Estimates, from a fitted model

For each compound: ML-estimated lattice parameter a [Å]; ML-estimated bulk modulus [GPa]
DyNi1.712As1.5Sb0.5 (I4/mmm): 4.18 107
tetragonal KOs1.4C0.6As2 (I4/mmm): 4.81 45.0
cubic Hg4CdAlInTe8 (F-43m): 8.8 34.3
rhombohedral Na2GeWO6 (R3): 5.98 79
cubic KSn2S4 (Fd-3m): 10.6 32.7
hexagonal GdLaCo7 (P63/mmc): 5.84 108
tetragonal CaCu2P2 (I4/mmm): 3.92 88
tetragonal Mn1.39Zn2.61 (P4/mmm): 3.81 85